# Neural-network predictions for materials that may not exist

Calculations on La5Si3 on ZnSe(110) with ML-r2SCAN with HSE06 band edges (remark: this method failed a lab check) yield a Schottky barrier Φn of 0.37 eV. Calculations on the (0001) surface of Hf4N5 (R-3c) with ML-RPBE yield an E_ads of OH (RPBE) of -0.72 eV. With ML-r2SCAN, we obtain for the (331) surface of YFeNi4 (F-43m) a work function Φ of 3.80 eV. With ML-r2SCAN, we obtain for amorphous Zn54Ga35Zr11 oxide (remark: a learned potential made the glass) a static dielectric constant of 13.7. Calculations on the (310) surface of VYO4 (Cmmm) with ML-r2SCAN yield an E_surf of 0.61 J m-2. With ML-r2SCAN+rVV10, we obtain for the (111) surface of ordered Ta0.5Nb0.5Si2 (Amm2) a work function Φ of 4.45 eV. With an ML model of a dielectric-dependent hybrid with spin–orbit coupling, we obtain for the SrSnO3–Ca0.5Pb0.5HfO3 heterointerface on a (001) PbHfO3 substrate (remark: this method failed a lab check) a conduction band offset Ec(Ca0.5Pb0.5HfO3) − Ec(SrSnO3) of 1.91 eV. With ML-HSE06, we obtain for Ca15OsO16 (Cmcm) an estimated band gap Eg of 3.05 eV.